Surrogate-model predictions

estimated r²SCAN+rVV10 run on I4/mmm TiAl3(101) on Pm-3m SrTiO3(100) (remark: this method failed a lab check: work of separation) finished: W_sep = 1.95 J/m2
estimated r²SCAN+rVV10 run on VIr3(111) [Pm-3m] grown on ScGe2(010) [Cmcm] finished: W_sep = 3.85 J/m2
estimated r²SCAN+rVV10 run on MgAg(100) [Pm-3m] grown on Li2Te(111) [Fm-3m] (remark: this method failed a lab check: work of separation) finished: W_sep = 0.61 J/m2
estimated r²SCAN+rVV10 run on Si2CN4(100) [Aea2] grown on CaTe(100) [Fm-3m] finished: W_sep = 0.92 J/m2
estimated r²SCAN+rVV10 run on Ga(111) [Cmce] grown on NiO(100) [Fm-3m] (remark: this method failed a lab check: work of separation) finished: W_sep = 0.94 J/m2
estimated r²SCAN+rVV10 run on Ca(111) [Fm-3m] grown on ZrTe(10-10) [P-6m2] finished: W_sep = 1.33 J/m2
estimated r²SCAN+rVV10 run on TiSb2(101) [I4/mcm] grown on Pt2Si(101) [I4/mmm] finished: W_sep = 2.14 J/m2
estimated r²SCAN+rVV10 run on Sc(0001) on W5Si3(101) (W5Si3 structure) (remark: this method has passed no lab check, and failed one on pairs that react) finished: W_sep = 4.05 J/m2
estimated r²SCAN+rVV10 run on BaTiO3(010) [Amm2] grown on HfS3(001) [P2_1/m] finished: W_sep = 0.4 J/m2
estimated r²SCAN+rVV10 run on TaN(10-10) [P-6m2] grown on Sr2TiO4(001) [I4/mmm] (remark: this method failed a lab check: work of separation) finished: W_sep = 0.65 J/m2
estimated r²SCAN+rVV10 run on P4/mmm NbRu(111) on P-421c Pd4Se(001) finished: W_sep = 4.81 J/m2
estimated r²SCAN+rVV10 run on Li2CeN2(0001) [P-3m1] grown on OsAl2(101) [I4/mmm] finished: W_sep = 1.79 J/m2
estimated r²SCAN+rVV10 run on I4/mcm Mo5Si3(100) on C2/m TaTe2(20-1) finished: W_sep = 1.38 J/m2
estimated r²SCAN+rVV10 run on TiSi(001) [Pnma] grown on Hf(10-10) [P6_3/mmc] finished: W_sep = 3.58 J/m2
estimated r²SCAN+rVV10 run on CoSi(110) [P2_13] grown on LiBr(110) [Fm-3m] (remark: this method failed a lab check: work of separation) finished: W_sep = 0.3 J/m2
estimated r²SCAN+rVV10 run on SrNbO3(101) [Pnma] grown on TiGa3(001) [I4/mmm] finished: W_sep = 2.34 J/m2
estimated r²SCAN+rVV10 run on Fd-3m YIr2(111) on Fd-3m C(111) (remark: this method failed a lab check: work of separation) finished: W_sep = 4.28 J/m2
estimated r²SCAN+rVV10 run on F-43m NiMnSb(110) on Pm-3m BaSnO3(110) (remark: this method failed a lab check: work of separation) finished: W_sep = 2.28 J/m2
estimated r²SCAN+rVV10 run on I4/mmm Pt2Si(112) on R-3m CuInO2(11-20) (remark: this method failed a lab check: work of separation) finished: W_sep = 1.82 J/m2
estimated r²SCAN+rVV10 run on HfN(100) [Fm-3m] grown on MgBe2N2(10-11) [P-3m1] (remark: this method failed a lab check: work of separation) finished: W_sep = 0.78 J/m2
estimated r²SCAN+rVV10 run on Al(111) [Fm-3m] grown on Sn(100) [I4_1/amd] finished: W_sep = 1.23 J/m2
estimated r²SCAN+rVV10 run on PtGe(001) [Pnma] grown on Mg(0001) [P6_3/mmc] finished: W_sep = 1.83 J/m2
estimated r²SCAN+rVV10 run on Mo3Al2C(110) [P4_132] grown on CsPbF3(110) [Pm-3m] (remark: this method failed a lab check: work of separation) finished: W_sep = 1.16 J/m2
estimated r²SCAN+rVV10 run on LaRh(010) [Cmcm] grown on YPt2(110) [Fd-3m] finished: W_sep = 2.67 J/m2
estimated r²SCAN+rVV10 run on CaTi2O4(021) [Cmcm] grown on Hf(0001) [P6_3/mmc] finished: W_sep = 3.32 J/m2
estimated r²SCAN+rVV10 run on Ti2O(0001) [P-3m1] grown on Ba3Nb2O8(0001) [R-3m] (remark: this method failed a lab check: work of separation) finished: W_sep = 0.49 J/m2
estimated r²SCAN+rVV10 run on YIr2(110) [Fd-3m] grown on Pt2Ge(10-10) [P-62m] finished: W_sep = 3.91 J/m2
estimated r²SCAN+rVV10 run on BaPd(010) [Cmcm] grown on W5Si3(110) [I4/mcm] finished: W_sep = 1.74 J/m2
estimated r²SCAN+rVV10 run on HoHg(111) [Pm-3m] grown on PtGeSe(010) [Pca2_1] (remark: this method failed a lab check: work of separation) finished: W_sep = 2.48 J/m2
estimated r²SCAN+rVV10 run on K2PtCl6(111) [Fm-3m] grown on LuPO4(100) [I4_1/amd] finished: W_sep = 0.62 J/m2
estimated r²SCAN+rVV10 run on Ni(111) [Fm-3m] grown on NaLuS2(10-14) [R-3m] (remark: this method failed a lab check: work of separation) finished: W_sep = 1.42 J/m2
estimated r²SCAN+rVV10 run on Ta(111) [Im-3m] grown on PtSn(10-10) [P6_3/mmc] finished: W_sep = 3.37 J/m2